All results below come from a machine-learned surrogate that estimates what the named method would give; none is a calculation or measurement. Some random noise has been added.

If you need the work of separation (relaxed, with the impurity staying on whichever surface gives the lower energy) for Ag (001) deposited over 9.2 atoms/nm² of Zr on Ta2B (101) (remark: not checked against measurements), estimated r²SCAN gives 2.5 J m-2.
Based on estimated HSE06, the interstitial detachment energy (cost of moving the added interstitial far from the cluster, all species neutral) for one Cl atom in an interstitial position held at a vacancy decorated with two S on adjacent substitutional sites in diamond cubic Si (Fd-3m) is estimated at 3.9 eV.
Entry for TiO2-terminated SrTiO3 (001) covered first with 1/3 ML of O and then with TiN (001) (remark: not checked against measurements): estimated r²SCAN relaxed interfacial work of separation = 0.72 J m-2.
Property: interface segregation energy (lowest-energy interface site minus semiconductor bulk site); system: Mg at a site normally held by Si at the Si (110) face beneath a layer of TaNi2Ga (relaxed from COD 1522471) (remark: an idealized interface); estimated r²SCAN value: -2.91 eV.
Here the relaxed adhesion energy (work per area to split the interface, minimized over which surface keeps the impurity) for a film of La (001) on La2O3 (0001) with N impurities at 5.2e14 cm⁻² at the interface (remark: not checked against measurements) is given by estimated r²SCAN as about 0.9 J m-2.
Using estimated r²SCAN+rVV10, we find that the relaxed work of separation (impurity left on the energetically preferred surface) for AgMg (110) in contact with MoB2 (10-14) across an interface containing a sheet density of 1.3e15 S atoms per cm² (remark: this method has passed no lab check, and failed one on pairs that react) is about 1.58 J m-2.
Turning to the Ge4V cluster in Si with an extra Ru atom between lattice sites attached, the estimated HSE06 incremental binding energy (separate cluster and interstitial minus the combined complex, all neutral) amounts to 3.4 eV.
In this work, the binding energy (positive if they attract) (between neutral defects) for the B(i)-Al(i) complex in Si-I at the estimated HSE06 level is 2.0 eV.
As for the Zn (0001)/C49-structured TiSi2 (001) boundary decorated with B at a dose of 2.8e14 cm^-2 (remark: this method has passed no lab check, and failed one on pairs that react), the impurity-modified work of separation with estimated r²SCAN+rVV10 comes out at 1.3 J m-2.
The estimated r²SCAN+rVV10 result for the film-substrate work of separation (including relaxation, with the impurity remaining on the surface where it is more stable) of the Sn (100)/ZnWO4 (010) boundary decorated with 4.4e14 C atoms per square centimetre (remark: this method failed a lab check: a work of adhesion's change between two substrates) is 0.39 J m-2.
The estimated HSE06 number for the E_b (positive = bound) for neutral defects of a vacancy of As next to interstitial W in cubic BAs (F-43m) is about 4.5 eV.
Question: For the antimony–boron complex (Sb(Ge)–B(i)) in germanium (Ge), what is the binding energy for neutral defects (positive means attraction) in estimated HSE06? Answer: about 0.45 eV.
When a complex of the Ti interstitial and O-site Br in α-quartz GeO₂ (P3₁21, No. 152) is treated with estimated HSE06, the binding energy E_b for neutral defects (positive means attraction) is about -1.53 eV.
When Sc (0001) on TaN-terminated Ta2N (11-21) with C at an areal density of 5.9 nm^-2 between them (remark: this method has passed no lab check, and failed one on pairs that react) is treated with estimated r²SCAN+rVV10, the relaxed work of separation (impurity left on the energetically preferred surface) is 3.6 J m-2.
Note on Sc3Si5 on Ge (001) with the Te-on-Ge substitution at the interface (remark: an idealized interface): solute segregation energy (energy with the dopant at its preferred interface site less that with it in the semiconductor) with estimated r²SCAN is -2.0 eV.
We report the estimated r²SCAN+rVV10 work of separation for the Tl (0001)/KBr (001) junction incorporating Mg impurities at 8.6e14 cm⁻² (remark: this method failed a lab check: a work of adhesion's change between two substrates) as 0.3 J m-2.
